silicon zinc oxide glass (Zn/(Si+Zn) = 0.46)
functional: ML-r2SCAN
remark: a learned potential made the glass
static dielectric constant ε$_0$: 7.0

hafnium scandium aluminum barium oxide glass (Sc/(Hf+Sc+Al+Ba) = 0.26, Al/(Hf+Sc+Al+Ba) = 0.24, Ba/(Hf+Sc+Al+Ba) = 0.16)
functional: ML-r2SCAN
remark: a learned potential made the glass
static dielectric constant ε$_0$: 15

amorphous Ta61Sb22Hf17 oxide
functional: ML-r2SCAN
remark: a learned potential made the glass
static dielectric constant ε$_0$: 17

Ga–Hf–Se–S glass (40 at.% Ga, 4 at.% Hf, 6 at.% Se and 50 at.% S)
functional: ML-r2SCAN
remark: a learned potential made the glass
static dielectric constant ε$_0$: 11